Predictions of a model fitted to DFT for possibly hypothetical materials (not simulated directly).

[ML-r2SCAN] Ca3SeS2 in P-3m1, neutral S vacancy, S-rich: E_form = 5.4 eV
[ML-r2SCAN] V₂AcGdO₈ in I-4m2, tetragonal, point defect v_V×, V-rich regime: E_form = 13.5 eV
[ML-r2SCAN+rVV10] Tl3GdO3 in P63/m, neutral O vacancy, O-rich: E_form = 4.0 eV
[ML-r2SCAN] Ba2NpO3N in Immm, neutral N vacancy, N-rich: E_form = 2.1 eV
[ML-r2SCAN] In₂Cu₂Rb₃Li₂KS₁₀ in C2, monoclinic, point defect V_Cu×, Cu-rich regime: E_form = 1.5 eV
[ML-r2SCAN] In₃PdNa₃O₈ in R-3m, rhombohedral, point defect V_Pd×, Pd-rich regime: E_form = 7.1 eV
[ML-r2SCAN] SrAsAg in Pnma, orthorhombic, point defect V_Ag×, Ag-rich regime: E_form = 0.3 eV
[ML-r2SCAN] NbVCo2Si3 in P1, neutral Nb vacancy, Nb-rich: E_form = 3.1 eV
[ML-r2SCAN] Ga₂Au₂Nd in P4/nmm, tetragonal, point defect V_Nd×, Nd-rich regime: E_form = 4.1 eV
[ML-r2SCAN] Ta₃Ge₂ in Pna2₁, orthorhombic, point defect V_Ta×, Ta-rich regime: E_form = 1.0 eV
[ML-r2SCAN] MnWY₂Si₂C in Cm, monoclinic, point defect V_C×, C-rich regime: E_form = 1.9 eV
[ML-r2SCAN] Au₂EuGe₂ in I4/mmm, tetragonal, point defect V_Eu×, Eu-rich regime: E_form = 3.5 eV
[ML-r2SCAN+rVV10] LuLa₂Se₃ in P-3m1, trigonal, point defect V_Lu×, Lu-rich regime: E_form = 1.0 eV
[ML-r2SCAN] CuCa₂O₂Cl in R-3m, rhombohedral, point defect V_O×, O-rich regime: E_form = 5.4 eV
[ML-r2SCAN] HfPd₂ in Pnma, orthorhombic, point defect V_Hf×, Hf-rich regime: E_form = 3.0 eV
[ML-r2SCAN] Nb6O3N in R3, neutral O vacancy, O-rich: E_form = 4.4 eV
[ML-r2SCAN] V₂AgSn in P4/mmm, tetragonal, point defect v_Sn×, Sn-rich regime: E_form = 2.1 eV
[ML-r2SCAN] GaPtBa in P2₁3, cubic, point defect V_Ba×, Ba-rich regime: E_form = 3.1 eV
[ML-r2SCAN] Al3Fe7 in C2/m, neutral Fe vacancy, Fe-rich: E_form = 0.9 eV
[ML-r2SCAN] Ni₂MgLa₇ in P4/mbm, tetragonal, point defect V_La×, La-rich regime: E_form = 1.3 eV
[ML-r2SCAN] Cu₁₀ZnAs₂O₁₁ in I4/mmm, tetragonal, point defect V_O×, O-rich regime: E_form = 2.1 eV
[ML-r2SCAN+rVV10] BeSe in F-43m, cubic, point defect V_Se×, Se-rich regime: E_form = 5.3 eV
[ML-r2SCAN+rVV10] Ti₄MgSe₈ in R-3m, rhombohedral, point defect V_Mg×, Mg-rich regime: E_form = 2.8 eV
[ML-r2SCAN] GeTeSe in Pmm2, neutral Ge vacancy, Ge-rich: E_form = 0.9 eV
[ML-r2SCAN+rVV10] TiOUSe2 in P4/nmm, neutral U vacancy, U-rich: E_form = 3.6 eV
[ML-r2SCAN+rVV10] Sr3SnAs2Pd in Cmmm, neutral Pd vacancy, Pd-rich: E_form = 1.3 eV
[ML-r2SCAN] W₂NaKO₇ in Pm, monoclinic, point defect V_O×, O-rich regime: E_form = 4.1 eV
[ML-r2SCAN] MnGa35N36 in Cm, neutral Mn vacancy, Mn-rich: E_form = 4.5 eV
[ML-r2SCAN] W₂Sr₃O₉ in R-3c, rhombohedral, point defect V_O×, O-rich regime: E_form = 5.1 eV
[ML-r2SCAN] LaLuSiSn₃O₁₁ in P2₁, monoclinic, point defect V_O×, O-rich regime: E_form = 4.0 eV
[ML-r2SCAN] LaCoSi2 in Cmcm, neutral Co vacancy, Co-rich: E_form = 1.1 eV
[ML-r2SCAN] TiAg₂O₃ in P2₁/m, monoclinic, point defect V_Ag×, Ag-rich regime: E_form = 0.6 eV